crystal	symmetry	system	functional	vacuum work function [eV]
Pd$_2$RhSe$_2$	Ibam	(130) facet	ML-r2SCAN	5.03
ZnMoN$_2$	P$\bar{6}$m2	(20$\bar{2}$3) facet	ML-r2SCAN	4.50
TmBi2	Cmcm	(131) surface	ML-r2SCAN+rVV10	4.09
Sc3MgIr8	P3m1	(0001) surface	ML-r2SCAN	3.76
Sr3Au4	R-3	(10-11) surface	ML-r2SCAN	2.82
La5Sb3	P63/mcm	(10-11) surface	ML-r2SCAN+rVV10	2.86
Ga$_3$ZrN$_4$	R$\bar{3}$m	(0001) facet	ML-r2SCAN	4.46
Hf3AgN	Cmcm	(001) surface	ML-r2SCAN	3.70
CuMg2N2	I4/mmm	(110) surface	ML-r2SCAN	4.48
ordered Sn$_{0.8}$Si$_{0.2}$	Cmmm	(131) facet	ML-r2SCAN	4.34
Tb$_3$Ti$_2$Ge$_2$As$_2$	C2/m	(40$\bar{1}$) facet	ML-r2SCAN	3.55
ScZr$_{12}$In$_3$	P4/mmm	(112) facet	ML-r2SCAN	4.02